| Crystal | Symmetry | Theory | Longitudinal sound speed [km/s] |
|---|---|---|---|
| Bi2 Ca3 Pd6 Sb1 | P-3m1, no. 164 | ML-DFT (r2SCAN) | 3.45 |
| LaPdTe | P63/mmc | ML-DFT (r2SCAN) | 3.84 |
| Cu1 La1 Pt4 | Pbam, no. 55 | ML-DFT (r2SCAN) | 4.16 |
| Nb1 Rh3 Zn2 | Fd-3m, no. 227 | ML-DFT (r2SCAN) | 5.48 |
| Cr1 Ga3 S6 | R3, no. 146 | ML-DFT (r2SCAN) | 5.77 |
| C2 Mo3 Tc1 | P21, no. 4 | ML-DFT (r2SCAN) | 7.31 |
| Al2 S1 | R-3m, no. 166 | ML-r2SCAN+rVV10 | 6.36 |
| Ag1 Gd6 O24 Pb2 Pd1 Tl2 | Pmmm, no. 47 | ML-DFT (r2SCAN) | 5.09 |
| N1 Sc1 Zn1 Zr1 | Cmcm, no. 63 | ML-DFT (r2SCAN) | 6.49 |
| As2 Ca1 Co1 Ni1 | I-4m2, no. 119 | ML-DFT (r2SCAN) | 5.01 |
| Al1 Fe2 O12 P3 | C2/c, no. 15 | ML-r2SCAN+U | 7.61 |
| Al1 As2 Au6 Sb4 Se5 | P42/m, no. 84 | ML-DFT (r2SCAN) | 3.25 |
| C10H12CoNS7Cr | P-1 | ML-r2SCAN+rVV10 | 3.52 |
| TaCuSb | Pnma | ML-DFT (r2SCAN) | 4.29 |
| Au1 Pd1 Y3 | R3, no. 146 | ML-DFT (r2SCAN) | 3.51 |
| B1 Ge1 K1 S4 | P21, no. 4 | ML-DFT (r2SCAN) | 4.04 |